Approximate values from a learned model for known or invented materials.

When TiCuGdLaO6 (space group #7) is calculated with ML-HSE06, on the structure from r2SCAN+U, the ε_∞ is 4.98.
When Li2MoO4 (lithium molybdate) (space group #62) is calculated with ML-HSE06, the ε_∞ is 2.98.
When WV2Bi2Cs2O12 (space group #15) is calculated with ML-HSE06, the ε_∞ is 3.68.
We ran ML-HSE06 on Ti2CaSe5 (space group #15) and found that its ε_∞ is 12.3.
When Si4B4O7N4H2 (space group #6) is calculated with ML-r²SCAN, the electronic contribution to the dielectric constant from r2SCAN is 2.58.
We ran ML-HSE06 on KMnF3 (potassium manganese fluoride) (space group #74) and found that its ε_∞ is 2.14.
When MgSc2S4 (magnesium scandium sulfide) (space group #65) is calculated with ML-HSE06, the ε_∞ is 5.92.
When Sn2CoIn4Ti4O19 (space group #227) is calculated with ML-HSE06, the ε_∞ is 4.74.